Machine-learning estimates, not calculations

{"formula": "cubic In2O3", "case": "1NN complex of an extra F atom between lattice sites with Co at an interstitial site", "xc": "estimated HSE06", "complex binding energy, Co_i(+2) + F_i(-1) → Co_i–F_i(+1) [eV]": 1}
{"formula": "B4 ZnO", "case": "1NN complex of the Co_i defect with an extra Fe atom between lattice sites", "xc": "estimated HSE06", "binding energy (positive if they attract) (Co_i(+1) + Fe_i(+2) → Co_i–Fe_i(+3)) [eV]": -0.72}
{"formula": "β-Ga2O3", "sg": "C2/m", "case": "Mo_Ga-Sn_Ga pair", "xc": "ML-predicted HSE06", "energy released by the reaction Mo_Ga(+1) + Sn_Ga(+1) → Mo_Ga–Sn_Ga(+2) [eV]": -0.37}
{"formula": "α-quartz SiO2", "case": "single Sn atom replacing Si next to the O monovacancy", "xc": "ML-predicted HSE06", "pair binding energy (Sn_Si(-1) + v_O(-1) → Sn_Si–v_O(-2)) [eV]": 2.14}
{"formula": "Hf0.5Zr0.5O2 in hafnia's polar orthorhombic form, with Hf and Zr in alternate (001) planes", "case": "S_O-Na_i pair", "xc": "ML-HSE06", "complex binding energy for total charge -1 [eV]": 0.49}
{"formula": "zinc-blende GaAs", "case": "single Cl interstitial with a single O interstitial as its nearest neighbour", "xc": "surrogate HSE06", "complex binding energy for total charge -1 [eV]": 0.46}
{"formula": "wurtzite AlN", "case": "substitutional Ge on the Al sublattice next to a Li interstitial", "xc": "ML-predicted HSE06", "association energy for Ge_Al(-1) + Li_i(-1) → Ge_Al–Li_i(-2) [eV]": 1.22}
{"formula": "4H-SiC", "case": "B on C's site next to Te on C's site", "xc": "ML-HSE06", "binding energy of the pair in charge state -1 [eV]": 0.42}